Surrogate-model predictions

estimated HSE06 run on θ-Al2O3, nearest-neighbor pair of a S atom occupying an O site and In on the Al site finished: complex binding energy, In_Al(0) + S_O(+3) → In_Al–S_O(+3) = 0.34 eV
ML-estimated HSE06 run on monoclinic HfO2 in P21/c, Nb on Hf's site next to Re on Hf's site finished: neutral binding energy = 0.13 eV